Machine-learning estimates, not calculations

When the 1NN complex of the Zn_Zr substitutional defect with Mn substituting for Zr in monoclinic ZrO2 [P21/c] is calculated with surrogate HSE06 (remark: shallow levels aren't counted), the location of ε(0/-1) above the valence band edge is 1.19 eV.

When W substituting for Hf next to a Be interstitial in monoclinic HfO2 [P21/c] is calculated with ML-estimated HSE06 (remark: shallow levels aren't counted), the transition level above valence band (+2/+1) is 4.2 eV.

When La on Ga's site next to Y on In's site in InGaZnO4 [P2/m] (an ordered alloy) is calculated with ML-estimated HSE06 (remark: shallow levels aren't counted), the transition level above valence band (+2/+1) is 0.07 eV.

When Al on the Si site next to a Nb atom occupying a C site in 3C-SiC is calculated with ML-HSE06 (remark: shallow levels aren't counted), the +2/+1 level, VBM-referenced is 0.04 eV.

When Cl on Si's site next to S on Si's site in diamond cubic Si is calculated with ML-predicted HSE06 (remark: shallow levels aren't counted), the +3/+2 level relative to the VBM is 0.29 eV.

We ran ML-HSE06 on the Mn interstitial in the first coordination shell of Hf on the Al sublattice in α-Al2O3 (remark: shallow levels aren't counted) and found that its ε(+2/+1) referenced to the valence band edge is 4.64 eV.

We ran ML-estimated HSE06 on Zr replacing a B atom next to a Be interstitial in c-BN (remark: shallow levels aren't counted) and found that its transition level for 0/-1 relative to the VBM is 5.12 eV.

When a complex of a single C atom replacing O and the Ge-on-Hf substitution at nearest-neighbour separation in HfZrO4 [Pc] (an ordered alloy) is calculated with ML-predicted HSE06 (remark: shallow levels aren't counted), the ε(+4/+2) − E_V is 2.81 eV.

We ran surrogate HSE06 on Mg on Si's site next to a vacancy of Si in α-quartz SiO2 (remark: shallow levels aren't counted) and found that its transition level above valence band (-2/-4) is 5.88 eV.

When the first-neighbour pair formed by Ca occupying one Al site and Cd on the Al sublattice in wurtzite AlN is calculated with ML-HSE06 (remark: shallow levels aren't counted), the thermodynamic -1/-2 level above the valence band is 1.86 eV.

We ran ML-predicted HSE06 on Fe on Ga's site next to interstitial N in β-Ga2O3 (remark: shallow levels aren't counted) and found that its +3/+2 ionization level above the VBM is 0.13 eV.

We ran ML-predicted HSE06 on Sr on Ga's site next to interstitial O in zinc-blende GaAs (remark: shallow levels aren't counted) and found that its position of the +1/0 level above the VBM is 0.12 eV.

When the Ga_As-Ga_B pair in cubic BAs [F-43m] is calculated with ML-HSE06 (remark: shallow levels aren't counted), the -1/-2 level relative to the VBM is 1.23 eV.

We ran surrogate HSE06 on the Hf_La-S_O pair in A-type La2O3 (remark: shallow levels aren't counted) and found that its +1/-1 level, VBM-referenced is 4.8 eV.

When fluorine replacing an arsenic atom paired with sulfur in place of one arsenic atom in zinc-blende AlAs [F-43m] is calculated with estimated HSE06 (remark: shallow levels aren't counted), the +1/-1 level, VBM-referenced is 1.56 eV.

When an interstitial Fe atom immediately neighbouring Cl on the Ge sublattice in germanium is calculated with ML-estimated HSE06 (remark: shallow levels aren't counted), the ε(+1/0) − E_V is 0.46 eV.

When Re on Mo's site next to interstitial N in bulk 2H-MoS2 is calculated with surrogate HSE06 (remark: shallow levels aren't counted), the +1/0 charge-state transition energy above the VBM is 0.33 eV.

We ran estimated HSE06 on a single Na atom replacing Ga immediately neighbouring a single C atom replacing Ga in wurtzite GaN [P63mc] (remark: shallow levels aren't counted) and found that its +2/+1 charge-state transition energy above the VBM is 0.02 eV.

We ran surrogate HSE06 on In on Si's site next to Mg on Si's site in beta-Si3N4 (remark: shallow levels aren't counted) and found that its location of ε(-2/-3) above the valence band edge is 2.39 eV.

When Se on O's site next to Te on O's site in rutile SnO2 is calculated with ML-predicted HSE06 (remark: shallow levels aren't counted), the transition level above valence band (+2/0) is 1.47 eV.

When the Mg_Y-N_O pair in bixbyite Y2O3 is calculated with ML-HSE06 (remark: shallow levels aren't counted), the energy of the +3/+2 transition above the valence band top is 1.64 eV.

We ran ML-predicted HSE06 on Cl on C's site next to Ga on C's site in cubic diamond (C) (remark: shallow levels aren't counted) and found that its transition level for 0/-1 relative to the VBM is 4.49 eV.

We ran surrogate HSE06 on Ba substituting for Si next to substitutional S on the Si sublattice in SiGe, ordered as zinc blende (the real alloy is random) (remark: shallow levels aren't counted) and found that its +2/+1 level relative to the VBM is 0.14 eV.

We ran ML-HSE06 on a nearest-neighbor pair of a Zn_Ga substitution and substitutional Mg on the Ga sublattice in In0.5Ga0.5As, with In and Ga in alternate (001) planes (the real alloy is mostly random) (remark: shallow levels aren't counted) and found that its 0/-1 charge-state transition energy above the VBM is 0.04 eV.